Predictions of a model fitted to DFT for real and hypothetical materials.

Q: What does ML-r2SCAN with HSE06 band edges give for the dirhodium phosphide/aluminum nitride (10-10) interface (remark: this method failed a lab check)?
A: The n-SBH is 2.65 eV.

Task: estimate the ML-r2SCAN with HSE06 band edges result for the YGa6/AlGaN2(10-10) interface (remark: this method failed a lab check).
Answer: n-SBH 1.69 eV